Estimates only: a machine-learned model predicted what each named method would give, and no value below is a calculation or measurement. Some random noise has been added.

Entry for the Sn–Hf complex (Sn_Sc–Hf_i) in cubic Sc2O3: ML-estimated HSE06 binding energy (positive if they attract) (between neutral defects) = 1.1 eV.
For a Br-on-O substitution next to interstitial F (Br(O)–F(i)) in hafnon (hafnium silicate), ML-estimated HSE06 gives the complex binding energy (positive = bound) for neutral pair from neutral constituents as 4.4 eV.
Within ML-estimated r²SCAN, the best-site segregation energy (interface minus semiconductor interior) for hydrogen at an interstitial site where BaSi₆ meets Si(001) (remark: an idealized interface) comes to about -1.0 eV.
Within the ML-estimated r2SCAN+rVV10 approximation, the interfacial work of separation for the Mg(0001)/Ti-terminated Ti₂GaC(0001) (211 MAX type) interface with carbon at 14.1 atoms per nm² (remark: this method has passed no lab check, and failed one on pairs that react) takes the value 2.2 J m⁻².
With exchange and correlation described by ML-estimated r²SCAN, the segregation energy per dopant atom for a single niobium interstitial at the interface that Si(001) forms with Au (fcc) (remark: an idealized interface) is about -1.63 eV.
Property: relaxed separation energy per unit area; system: Pd(111) deposited over phosphorus impurities at 8.5e14 cm⁻² on BeO(101̄0) (wurtzite type) (remark: this method failed a lab check: a work of adhesion's change between two substrates); ML-estimated r2SCAN+rVV10 value: 0.6 J m⁻².
ML-estimated HSE06 predicts the binding energy (positive if they attract) (between neutral defects) for Te on Ge's site next to interstitial Cu in diamond-cubic Ge (Fd-3m) to be 0.8 eV.
For the work of separation (relaxed, with the impurity staying on whichever surface gives the lower energy) for an interface holding a sheet density of 7.5e14 carbon atoms per cm² between Nb(110) and LiF(110) (rock salt type) (remark: this method failed a lab check: a work of adhesion's change between two substrates), the ML-estimated r2SCAN+rVV10 value is 0.8 J m⁻².
The ML-estimated HSE06 result for the incremental interstitial binding energy of α-Ge containing an extra cobalt atom between lattice sites attached to a vacancy whose nearest neighbours include four N (remark: all defects neutral) is 0.8 eV.
System: TiN(001) on TiSi₂(001) (C49 structure) with 10.5 carbon atoms per square nanometre trapped beneath the film (remark: not checked against measurements); functional: ML-estimated r²SCAN; separation energy per unit area (after relaxation, impurity kept on the side that minimizes the energy): 0.1 J m⁻².
